- radium vanadium oxide (RaV2O6) (#82): ML-HSE predicted band-gap energy 4.48 eV
- CaYBi6 intermetallic (#123), (113)-oriented surface: ML-r²SCAN surface energy γ 0.40 J/m²
- tetragonal V3B2(100) contact to orthorhombic BiGaO3(001): ML-r²SCAN+rVV10 with HSE06 band edges (remark: this method failed a lab check) electron barrier height 0.69 eV
- Mo, dilute Pd dopant: ML-r²SCAN E_sol relative to the pure solute element 0.95 eV